These calculated values have been blurred a little, so none is exact.

The hole barrier that approximate r2SCAN+rVV10 with HSE06 band edges assigns to Im-3m W(110) on F-43m GaSb(110) (remark: this method failed a lab check: a barrier's change between two metals on one substrate) is -0.06 eV.
In the case of RuO2(110) [P4_2/mnm] on top of Y3TaO7(110) [C222_1] (remark: this method failed a lab check: a barrier's change between two metals on one substrate), the hole barrier from approximate r2SCAN+rVV10 with HSE06 band edges is 1.87 eV.
Note that the approximate r2SCAN with hybrid band edges hole barrier for a Si0.6Y0.4O1.8/3C-SiC gate stack (remark: a learned potential made the glass; this method failed its lab check) is 2.0 eV.
The table lists the approximate r2SCAN with HSE06 band edges hole barrier for the TiB–CdSe(0001) interface (remark: this method failed its lab check) as about 2.05 eV.
